However they are worded, all statements below give machine-learned estimates of the named method's results, not calculations or measurements. Some random noise has been added.

[ML-HSE06] The E_bind (positive = bound) for neutral pair from neutral constituents for the (Mg_Al + Ag_i) complex in alpha-aluminum oxide (R-3c) is 6.96 eV.
With ML-HSE06, the binding energy Eb (positive if bound) for neutral pair from neutral constituents for an arsenic-for-silicon substitution next to a tin-for-silicon substitution in 3C-carborundum (No. 216) is about 0.7 eV.
Method: ML-HSE06; property: pairing energy (positive = bound) for neutral pair from neutral constituents; structure: interstitial Ag next to interstitial Mo in cubic Y2O3 (Ia-3); value: 0.48 eV.
Within the ML-HSE06 approximation, the binding energy of the complex (> 0 is attractive) for neutral defects for hafnium at an interstitial site paired with chlorine at an interstitial site in 4H-SiC (P63mc, hexagonal) takes the value 2.3 eV.
The ML-HSE06 number for the complex binding energy (neutral defects, positive if bound) of a gold–phosphorus defect pair (Au_Si–P_C) in 3C-carborundum is 2.9 eV.
System: the B_{i}–Zn_{i} complex in rhombohedral perovskite LaAlO3; functional: ML-HSE06; association energy for neutral defects (positive if bound): 1.17 eV.
This section concerns Ba on Zr's site next to interstitial Na in ZrSiO4 (I41/amd), whose binding energy E_b for neutral defects (positive means attraction) in ML-HSE06 is about 5.82 eV.
The complex binding energy (neutral pair from neutral constituents, positive means attraction) obtained with ML-HSE06 for an oxygen monovacancy next to interstitial oxygen in wurtzite zinc monoxide is 5.1 eV.
Within ML-HSE06, the Eb (neutral pair from neutral constituents, positive if bound) for Sb on Ti's site next to interstitial vanadium in rutile TiO2 (P42/mnm) comes to -0.3 eV.
Applied to the Se–Te complex (SeO–TeO) in alpha-Al2O3 (R-3c), ML-HSE06 gives the complex binding energy (isolated defects minus complex) for neutral defects as 0.2 eV.
